MgHfO3 (space group P-31m), (10-10) surface by ML-RPBE -> hydrogen adsorption energy calculated with the RPBE functional 0.95 eV
tetragonal Y3MnAg5Sn2S12 (space group P-42m) by ML-r2SCAN+rVV10 -> bulk modulus 63 GPa
rhombohedral Ba3Al2(HPO3)6(0001) surface (space group R-3) by ML-r2SCAN -> surface energy per unit area 0.35 J/m²
amorphous SiO2/HfO2 gate stack with 75% Ag–25% In oxide dipole layer by ML-r2SCAN (remark: a learned potential made the glass; this method failed a lab check; the HfO2 is largely crystalline) -> ΔVT -0.812 V
interface between VPt and silicon(110), with Ga segregation by ML-r2SCAN -> interface energy 0.26 J/m²
yttrium tantalate (001)/cobalt sulfarsenide (100) junction, lattice match 2 by ML-r2SCAN+rVV10 (remark: this method failed a lab check) -> work of separation W_sep 0.98 J/m²
triclinic Li5NbO5(11-2) surface (space group P-1) by ML-r2SCAN+rVV10 -> surface energy per unit area 0.88 J/m²
actinium dihydride (111)/lanthanum bromide (10-10) junction by ML-r2SCAN+rVV10 (remark: this method failed a lab check) -> work of separation W_sep 0.45 J/m²
cubic GaAl3P4 (space group P-43m), migration of the Al vacancy, ion charge: 3, path: the easiest by ML-r2SCAN on a learned potential's paths -> diffusion energy barrier 1.82 eV
film of rubidium fluoride (100) on BaCu2Se2(001) by ML-r2SCAN+rVV10 with HSE06 band edges -> VBO (RbF − BaCu2Se2) -4.51 eV
Al0.8125Ga0.1875P0.75Sb0.25/In0.125Ga0.875As0.25P0.75 heterojunction, pseudomorphic on In0.3125Ga0.6875P(110) by ML-HSE06 + spin-orbit coupling (remark: this method failed a lab check) -> CBO (In0.125Ga0.875As0.25P0.75 − Al0.8125Ga0.1875P0.75Sb0.25) 0.44 eV
In0.3125Al0.6875P/MgS on In0.625Ga0.375P(001) by ML-HSE06 + spin-orbit coupling (remark: this method failed a lab check) -> VBO (In0.3125Al0.6875P − MgS) 1.88 eV
non-crystalline W3P by ML-r2SCAN (remark: a learned potential made the glass; the modulus is about 15% above a fully relaxed glass's) -> E-modulus 224 GPa
monolayer gallium(II) sulfide/rhodium(100) by ML-r2SCAN+rVV10 with HSE06 band edges (remark: this method failed a lab check) -> Schottky barrier height for electrons 1.05 eV
bcc Mo, dilute W dopant by ML-r2SCAN -> enthalpy of dissolution of the solute from its elemental form -0.18 eV
film of argon(111) on aluminum antimonide (110) by ML-r2SCAN+rVV10 with HSE06 band edges -> VBO (Ar − AlSb) -6.01 eV
cubic Ta6AgHg(110) surface (space group Pm-3) by ML-r2SCAN+rVV10 -> surface energy per unit area 2.69 J/m²
orthorhombic PdAl3Zn2(110) surface (space group Cmmm) by ML-r2SCAN -> surface energy per unit area 0.98 J/m²
Bi3Se4(0001)/MgAl2C2(0001) by ML-r2SCAN+rVV10 with HSE06 band edges (remark: this method failed a lab check) -> Schottky barrier height for electrons 2.29 eV
MAX-phase Hf2GeC by ML-r2SCAN -> electron-phonon resistivity at 300 K 19.5 μΩ cm
InAs0.3125P0.6875/Zn0.5625Cd0.3125Mg0.125Se on InP(001) by ML-HSE06 + spin-orbit coupling (remark: this method failed a lab check) -> VBO (InAs0.3125P0.6875 − Zn0.5625Cd0.3125Mg0.125Se) 0.67 eV
orthorhombic CaAg5Sn2 (space group Pmmn) by ML-r2SCAN -> estimated energy band gap 0.00 eV
tetragonal Cu2BeSiS4 (space group I-42m), N_S center by ML-DD-RSH-CAM (remark: further charges may be stable) -> E(0/−) - E_VBM 1.18 eV
monoclinic Zr10Ti14B3N21(110) surface (space group C2/m) by ML-r2SCAN -> WF 2.80 eV
tetragonal Ba3As4 (space group P4/nmm) by ML-r2SCAN+rVV10 -> estimated energy band gap 0.34 eV
La4SnBiSe2 (space group P2/m), (001) surface by ML-r2SCAN+rVV10 -> WF 3.28 eV
orthorhombic Li14MgAu (space group Amm2) by ML-r2SCAN+rVV10 -> G 6.8 GPa
glassy Al-B-Si-K-O (cation ratio Al:B:Si:K = 42:23:17:18) by ML-r2SCAN+rVV10 (remark: a learned potential made the glass) -> E-modulus 51.4 GPa
orthorhombic Sc2S3(010) surface (space group Fddd), from the bulk band edges by ML-r2SCAN+rVV10 -> ionisation energy 5.82 eV
TiMo2C3 (space group P-3m1) by ML-r2SCAN -> estimated energy band gap 0.00 eV
amorphous Y0.6Sc0.4O2.1 on GaN by ML-r2SCAN with hybrid band edges (remark: a learned potential made the glass; this method failed a lab check) -> CBO (Y0.6Sc0.4O2.1 − GaN) 1.76 eV
glassy Zn-In-Si-O (cation ratio Zn:In:Si = 67:21:12) by ML-r2SCAN+rVV10 (remark: a learned potential made the glass) -> E-modulus 93 GPa